Neither calculated nor measured, every value below is a machine-learned model's estimate of what the named method would find. Some random noise has been added.

We consider a substitutional As atom in the interfacial region of TaC/Ge(110) (remark: an idealized interface), for which the estimated r2SCAN segregation energy (minimum dopant energy over interface sites minus its energy within the semiconductor) is -1.8 eV.
For the segregation energy per atom (most stable interface position minus a position inside the semiconductor) of the ScPt/Si(111) heterointerface hosting interstitial Fe (remark: an idealized interface), estimated r2SCAN yields -1.3 eV.
Within estimated r2SCAN, the interface segregation energy for one Nb atom in an interstitial position at the buried interface of RhSi-covered Ge(001) (remark: an idealized interface) comes to about -2.6 eV.
Checked the estimated r2SCAN minimum segregation energy (interface minus semiconductor interior, at the most favourable site) for the Pt interstitial placed at the Mo3Ga-on-Si(001) interface (remark: an idealized interface) and got about -2.1 eV.
Checked the estimated r2SCAN dopant segregation energy (positive if the dopant prefers the semiconductor interior to every interface site) for one Na atom in an interstitial position at the plane of contact between Sr and Si(001) (remark: an idealized interface) and got -1.1 eV.
If you need the segregation energy (energy change on moving the dopant from inside the semiconductor to its most stable interface site) for the Ga_Si substitutional defect at the boundary between Si(001) and a film of amorphous TaYO4 (remark: an idealized interface; a learned potential made the glass), estimated r2SCAN gives about -0.1 eV.
For the F interstitial at the Ge(110) face beneath a layer of Ti5Si3 (remark: an idealized interface), the estimated r2SCAN segregation energy per dopant atom is -2.0 eV.
The estimated r2SCAN prediction for the interfacial segregation energy of one Nb atom in an interstitial position at the boundary between Ge(001) and a film of Ni3Ge (remark: an idealized interface) is -2.8 eV.
Entry for an interface between ScNi2Ga and Si(001) containing a single Sc interstitial (remark: an idealized interface): estimated r2SCAN energy of segregation (dopant at the optimal interface site minus dopant in the semiconductor) = -1.88 eV.
Here the interface segregation energy (referenced to the dopant inside the semiconductor, negative if the best interface site attracts it) for a single Sc interstitial sitting between the TaMoN film and the Si(001) surface (remark: an idealized interface) is given by estimated r2SCAN as about -2.70 eV.
Our estimated r2SCAN estimate of the segregation energy per dopant atom for Sn substituting for Si at the interface of Si(001) with an overlayer of Na (bcc) (remark: an idealized interface) is -1.0 eV.
For amorphous HfTiO4 on Si(001) with an extra Ta atom between lattice sites at the interface (remark: an idealized interface; a learned potential made the glass), estimated r2SCAN gives the solute segregation energy (energy with the dopant at its preferred interface site less that with it in the semiconductor) as about -0.5 eV.
